Machine-learning estimates, not calculations

We ran ML-predicted r²SCAN+rVV10 on P63/mmc CrSb(10-10) on Fm-3m Pt(110) and found that its work of separation is 3.63 J/m². We ran ML-predicted r²SCAN+rVV10 on a P-31m Ta2N (11-2-1)/P63/mmc Be (10-10) junction and found that its work of separation is 3.72 J/m². When a P6/mmm CoSn (0001)/R-3m Bi3Se4 (0001) junction is calculated with ML-predicted r²SCAN+rVV10, the work of separation is 1.58 J/m². When a Fd-3m YNi2 (100)/P63/mmc K3Sb (0001) junction is calculated with ML-predicted r²SCAN+rVV10 (remark: this method failed a lab check: work of separation), the work of separation is 0.9 J/m². We ran ML-predicted r²SCAN+rVV10 on a Pm-3m LaSn3 (111)/Pm-3n Nb3Te (111) junction and found that its work of separation is 2.56 J/m². When a Pnma Co2Si (100)/Fm-3m ThN (100) junction is calculated with ML-predicted r²SCAN+rVV10, the work of separation is 3.91 J/m². We ran ML-predicted r²SCAN+rVV10 on I4/mcm Ir3Si(110) on P63/mcm Ti5Si3(10-11) and found that its work of separation is 6.14 J/m². When a Cmcm ScSi (010)/Cmcm NbB (001) junction is calculated with ML-predicted r²SCAN+rVV10, the work of separation is 2.61 J/m². We ran ML-predicted r²SCAN+rVV10 on Fd-3m YIr2(110) on Imma Zn2SnO4(010) [spinel (110)] (remark: this method failed a lab check: work of separation) and found that its work of separation is 3.72 J/m². We ran ML-predicted r²SCAN+rVV10 on a Pnma Pt2Ge3 (100)/P63/m LaBr3 (10-10) junction (remark: this method failed a lab check: work of separation) and found that its work of separation is 0.47 J/m². When a Fm-3m Al (111)/P-4m2 InGaP2 (112) [zincblende (110)] junction is calculated with ML-predicted r²SCAN+rVV10 (remark: this method failed a lab check: work of separation), the work of separation is 1.02 J/m². We ran ML-predicted r²SCAN+rVV10 on a Pnma IrGe (001)/Cmc21 Si2N2O (100) junction (remark: this method failed a lab check: work of separation) and found that its work of separation is 1.95 J/m². We ran ML-predicted r²SCAN+rVV10 on a Pm-3m NbO (100)/Pm-3n Nb3Sn (100) junction and found that its work of separation is 3.49 J/m². We ran ML-predicted r²SCAN+rVV10 on a Fm-3m LaH2 (110)/P42/mnm IrO2 (100) junction and found that its work of separation is 3.7 J/m². We ran ML-predicted r²SCAN+rVV10 on R-3 MgPdF6(11-20) on R-3m KLaTe2(0001) and found that its work of separation is 0.91 J/m². We ran ML-predicted r²SCAN+rVV10 on Pm-3n Mo3Si(110) on P63/m Ti3Se4(10-10) and found that its work of separation is 2.47 J/m².